# Estimates from a network trained on simulations for materials that may not exist (not calculations)

ML-r2SCAN+U and HSE06 run on Li3GaAsPO8 (space group P-42m) finished: ε_∞ = 2.62